These calculated values have been blurred a little, so none is exact

## Hf0.5Zr0.5O2 in hafnia's polar orthorhombic form, with Hf and Zr in alternate (001) planes, nearest-neighbour configuration of substitutional W on the Hf site and substitutional Y on the Zr site
approximate HSE06 results
ε(-2/-3) measured down from the conduction band edge: 0.12 eV

## α-quartz SiO2, 1NN complex of the F interstitial with one F atom in place of a host O atom
approximate HSE06 results
remark: F_i can rearrange into a lower defect
binding energy (positive if they attract) (Fermi level at mid-gap): 2.88 eV

## 4H-SiC, F_C-Ge_Si pair
approximate HSE06 results
+3/+1 thermodynamic level (from VBM): 1.08 eV

## polar orthorhombic HfO2, N replacing an O atom
approximate HSE06 results
remark: the host may rearrange around N_O(+7); N_O(+7) may not be converged; the host may rearrange around N_O(+5); N_O(+5) may not be converged
E_C − ε(+7/+5): 4.96 eV

## wurtzite GaN, nearest-neighbour pair of Fe substituting for Ga and an interstitial F atom
approximate HSE06 results
remark: Fe_Ga–F_i(+1) can rearrange into a lower defect; Fe_Ga–F_i can rearrange into a lower defect
+1/0 level, VBM-referenced: 0.54 eV

## α-Al2O3 in R-3c, nearest-neighbor pair of substitutional Zn on the Al sublattice and a N_O substitution
approximate HSE06 results
remark: N_O–Zn_Al(+4) may not be converged; the host may rearrange around N_O–Zn_Al(+3)
location of ε(+4/+3) above the valence band edge: 0.1 eV

## silicon, Zn at a site normally held by Si next to C at an interstitial site
approximate HSE06 results
remark: Zn_Si–C_i(0) can rearrange into a lower defect; Zn_Si–C_i(0) has rearranged away from the named sites; the host may rearrange around Zn_Si–C_i(0); Zn_Si–C_i can rearrange into a lower defect
charge-conserving binding energy for Zn_Si(-1) + C_i(+1) → Zn_Si–C_i(0): 1.86 eV